{"formula": "cubic HfO2(111) with an orthorhombic Ag2SO4(001) overlayer", "xc": "ML-r2SCAN+rVV10", "remark": "this method failed a lab check", "work of separation [J/m²]": 0.95}
{"formula": "Ti–Ge–O glass (29 at.% Ti, 4.3 at.% Ge and 66.7 at.% O)", "xc": "ML-r2SCAN with HSE06's shift", "remark": "a learned potential made the glass; this method failed a lab check", "predicted Tauc gap [eV]": 4.06}
{"formula": "trigonal Al1 Ca1 F6 K1", "sg": "P321", "xc": "ML-HSE06", "predicted band gap [eV]": 9.47}
{"formula": "NdGdCo12Ag14O28", "sg": "R-3", "xc": "ML-r2SCAN+U", "remark": "4f levels left out", "predicted band gap [eV]": 1.42}
{"formula": "tetragonal Ta1 V5 W4", "sg": "P4/mmm", "xc": "ML-r2SCAN", "plasma frequency [eV]": 6.52}
{"formula": "GaAsSe glass (atomic ratio Ga:As:Se = 61:7:32)", "xc": "ML-r2SCAN+rVV10", "remark": "a learned potential made the glass", "density [g/cm³]": 5.08}
{"formula": "rock-salt NiO(100) with a monoclinic CuAl(11-2) overlayer", "xc": "ML-r2SCAN+rVV10", "remark": "this method failed a lab check", "work of separation [J/m²]": 1.89}
{"formula": "rhombohedral Ge1 Sc18 Te28", "sg": "R3", "case": "at 300 K", "xc": "ML-r2SCAN+rVV10", "isotopically pure lattice thermal conductivity [W/(m K)]": 1.09}